Approximate values from a learned model for possibly hypothetical materials (not first-principles results):

At the ML-HSE06+SOC level, the GaAs0.0625Sb0.9375/GaAs0.625Sb0.375 heterojunction on a (001) InP substrate (remark: this method failed a lab check) shows a conduction band lineup (second layer measured from the first layer) of -0.5 eV. At the ML-r²SCAN level, Rh2IrSn (Pmmn, No. 59) shows a plasma energy ħω_p of 4.2 eV. According to ML-r²SCAN on a learned potential's paths, Y diffusion via vacancies in perovskite yttrium scandate (ion charge: 3, path: the easiest) has a diffusion barrier of 3.4 eV. According to ML-r²SCAN, the (210) surface of GdAgTi2O6 (Pmc21) has a γ_surf of 1.1 J m-2. According to ML-r²SCAN+rVV10, KBS2 (R-3m) (at 300 K) has a monoisotopic lattice thermal conductivity of 0.8 W/(m K). According to ML-r²SCAN, the (001) surface of TaNiIn2 (P4/nmm) has an OH adsorption energy (r2SCAN) of -0.2 eV. According to ML-r²SCAN, non-crystalline Ge56Zr15Pd17Y12 (remark: a learned potential made the glass) has a density (d) of 6.9 g/cm^3. At the ML-r²SCAN level, Ti7NiSn7Ru3O40 (R3) shows a bulk modulus of 138 GPa.